Surrogate-model predictions for real and hypothetical materials (not simulated directly)

compound  symmetry  case  theory  remark  result
amorphous Hf67Al19Zr10Y4 oxynitride with 46% N  -  -  ML-r²SCAN with HSE06's shift  a learned potential made the glass; this method failed a lab check  predicted Tauc optical gap 3.37 eV
trigonal Mn6HfY2N2  P31c, no. 159  -  ML-r2SCAN  -  formation enthalpy -0.60 eV per atom
orthorhombic Ni2Ti4CaO11  Fdd2, no. 43  -  ML-r²SCAN+U  -  formation enthalpy -2.88 eV per atom
tetragonal ordered Cd0.8Mg0.2O  I-4, no. 82  (210) surface plane, from the bulk band edges  ML-HSE06  -  IP 6.55 eV
orthorhombic W8Rh12Ir4Ga9  Cmce, no. 64  -  ML-r2SCAN  -  plasma frequency 2.75 eV
rhombohedral ordered KTa0.5Nb0.5O3  R3, no. 146  potassium hopping between interstitial positions, ion charge: 1, path: the easiest  ML-HSE06 on a learned potential's paths  -  barrier height for migration 0.38 eV
Nb2O5(111) (B-type pentoxide type) covered by Pt3Sn(111)  -  -  ML-r²SCAN+rVV10  this method failed a lab check  work of interfacial separation per unit area 0.85 J m-2
orthorhombic Mn5Sb3  Imm2, no. 44  (031) surface plane  ML-r2SCAN  -  surface energy γ 0.61 J m-2
Os3Hf deposited on HfO2, interfacial oxygen 4.5 nm⁻²  -  -  ML-r2SCAN  a learned potential made the glass; this method failed a lab check  effective work function 4.34 eV
monoclinic Pt6Ca2P  C2/m, no. 12  (100) surface plane  ML-RPBE  -  RPBE E_ad(OH) -0.56 eV
amorphous As36Al31W17In16 oxide  -  -  ML-r²SCAN+rVV10  a learned potential made the glass  Young's modulus (Y) 64 GPa
orthorhombic SnIn3Ba2  Fmmm, no. 69  -  ML-r2SCAN  -  predicted band gap 0.00 eV
orthorhombic Pt2Ge3(001)/rhombohedral B(01-12) Schottky contact  -  -  ML-r²SCAN+rVV10 with HSE06 band edges  this method failed a lab check  n-type Schottky barrier 1.56 eV
Nb5Co3  P4332  -  ML-r2SCAN  -  plasma frequency 2.03 eV
triclinic C14H18ClN3O4  P-1, no. 2  vacancy-mediated oxygen self-diffusion, ion charge: -2, path: the easiest  ML-r²SCAN+rVV10 on a learned potential's paths  -  barrier height for migration 0.99 eV
Sb in Cu at 750 K  -  -  ML-r2SCAN  -  Gibbs free energy of grain boundary segregation -0.71 eV